Estimates, from a fitted model

For each compound: ML-estimated band gap energy [eV]; ML-estimated maximum zone-centre phonon frequency [cm⁻¹]
Ca4Ge3Sr | 0.97 227
NGe3As3 | 0.97 682
H4Ni10O18Sn3 | 2.90 1446
SbSn2Se0.21I3S1.79 | 1.59 285
CsNi2Se3 | 0.77 275
Lu0.7Ho0.3VO4 | 3.66 906
Zn2SeSnS7 | 2.16 429
Ag2HfHgSe4 | 1.28 240
Bi6K2Se | 0.25 133
BaGe0.95Te0.05O2 (space group Pna21) | 2.71 686
K10Be4Ge4S17 | 3.47 600
Sn0.98Ba0.02WO4 | 2.39 892
GeTe6V | 0.41 292
DyHgRbTe3 (space group Cmcm) | 1.64 169
CO24P6Ti4 | 3.52 1413
Sb1.995Mg0.005Se3 | 1.14 221
AgSb2Br7 | 2.53 204
Ca2CdO6Se | 3.90 789
Rb0.4Na1.6Sn2Hg3S8 | 2.43 386
AlAg2BS4 | 3.41 651
Li2Sn0.13Ge0.87S3 | 3.02 478
TiCoSb0.95Bi0.05 (space group F-43m) | 0.92 269
Ag2CdGe0.98Si0.02S4 | 2.29 424
GaN0.96P0.04 | 3.12 694
HHoSe3TlYb | 1.28 699
ErV2CrO8 | 2.30 926
Ag2HgSSe3Sn | 0.99 335
Ga0.76In0.24As0.28Sb0.72 | 0.53 243
As7Ba2Cl | 1.43 292
Ag6Na6Ge5Zn3S19 | 2.60 433
Cl6Rb2Zn (space group Fm-3m) | 3.05 322
As6HgO19Zn3 | 3.53 846